Estimates, from a fitted model

For each compound: ML-estimated Debye temperature θ_D [K]; ML-estimated highest zone-centre phonon frequency [cm⁻¹]
MnSi2 | 729 482
Sc6SiS5 (C2/m, monoclinic) | 477 366
PdFe7Ba2 | 230 272
ZrIrBi | 253 189
EuLi2Si2 | 336 437
EuAl7Pt2 | 356 382
Sr2GePd2 | 217 203
Ir0.9Sb0.84Se0.96Te0.04 | 303 252